Estimates for ideal, clean interfaces

| compound | method | remark | ideal work of separation [J/m^2] |
|---|---|---|---|
| P42/n Zr3Si (100) deposited on Immm Na2PtO2 (011) | estimated r²SCAN+rVV10 | this method failed a lab check: work of separation | 1.49 |
| Fm-3m Co2MnGa (100) deposited on R-3m SmSI (0001) | estimated r²SCAN+rVV10 | this method failed a lab check: work of separation | 0.64 |